A fitted model's guesses (not simulated directly).

Calculations on tetragonal La₂Hf₁₇Ru₄ (space group P4/m) with ML-DFT (r2SCAN) yield a modulus of rigidity (G) of 45.0 GPa. Calculations on GeBaON glass (32.9 at.% Ge, 2.5 at.% Ba, 57.5 at.% O and 7.1 at.% N) with ML-r²SCAN+rVV10 (remark: a learned potential made the glass) yield a density of 4.23 g cm⁻³. With ML-DFT (r2SCAN), we obtain for tetragonal GdFe₂Ir₂(1 0 5) (space group I4/mmm) a surface energy γ of 1.93 J m⁻². Calculations on CuZn(110) in contact with α-cristobalite-type SiO₂(001) with ML-r²SCAN+rVV10 with HSE06 band edges yield a Φ_Bn of 3.36 eV. Calculations on trigonal MoGaGe(202̄1) (space group P3₂12) with ML-DFT (r2SCAN) yield a surface energy γ of 1.77 J m⁻². With ML-DFT (r2SCAN), we obtain for triclinic Sr₂La₁₀O₁₇ (space group P1̄) an ε(0) of 20.4. Calculations on Rb3AgMn2Cl9 (space group P-3m1) with ML-hybrid DFT (HSE06) yield a predicted bandgap energy of 0.00 eV. With ML-hybrid DFT (HSE06), we obtain for rhombohedral Ba₉SrZnSnO₁₃ (space group R3̄c) an ion-clamped dielectric constant of 3.78.